ML-r2SCAN meta-GGA predicts that BaAu6Al4 intermetallic (P-6m2) has a bulk modulus of 103 GPa. ML-r2SCAN+rVV10 predicts that Sn3O4F4 (P-1) has a formation energy of -2.24 eV per atom. ML-r2SCAN+rVV10 with HSE06 band edges predicts that monolayer SnS on Ti(10-11) (remark: this method failed a lab check) has an E_c − E_F at the interface of 0.85 eV. ML-r2SCAN+D4 gives IrPtGe6S2 (P-1) a G of 51 GPa.